Values estimated by a neural network for materials that may not exist (not first-principles results)

Formula, Space group, System, Theory, Remark, Result
cubic MgCdSb4, P213, at 300 K, ML-DFT-r2SCAN, -, lattice thermal conductivity without isotope scattering 1.31 W/mK
hexagonal CeIrSn, P-62m, (21-30) slab, ML-RPBE, -, energy of chlorine adsorption with the revised Perdew–Burke–Ernzerhof (RPBE) functional -2.02 eV
amorphous Ge34As10Te48Se8, -, -, ML-r2SCAN+rVV10, a learned potential made the glass, Young's modulus E 23.3 GPa
tetragonal PbHf3N4, I4/mmm, (1 0 0) slab, ML-RPBE, -, energy of carbon adsorption with the revised Perdew–Burke–Ernzerhof (RPBE) functional 3.19 eV
triclinic Cu4SnO4, P-1, -, ML-r2SCAN+rVV10, -, bulk modulus B_0 75 GPa
ML WS2/RhTe2, -, -, ML-r2SCAN+rVV10 with HSE06 band edges, this method failed a lab check, Schottky barrier height for electrons 1.12 eV
"cubic Fe3Si (100) grown on tetragonal FeNi (101), lattice match 2", -, -, ML-r2SCAN+rVV10, this method failed a lab check, work of separation W_sep 4.50 J m⁻²
cubic RbF (100) grown on SiC (110) [F-43m], -, -, ML-r2SCAN+rVV10, this method failed a lab check, work of separation W_sep 0.72 J m⁻²
tetragonal Sr4SiO, I4mm, -, ML-DFT-r2SCAN, -, formation energy -1.11 eV/atom
orthorhombic Rb2S3 (100) grown on tetragonal BaTiO3 (210), -, -, ML-r2SCAN+rVV10 with HSE06 band edges, -, VBO (film relative to the substrate) 1.68 eV
rhombohedral dysprosium cobaltite, R-3c, "(11-20) slab, from the bulk band edges", ML-DFT-r2SCAN, 4f levels left out, ionization potential 6.30 eV
cubic Ba2SnGeS6, Fm-3m, "neutral S vacancy defect, S-rich", ML-r2SCAN+rVV10, -, E_f 0.68 eV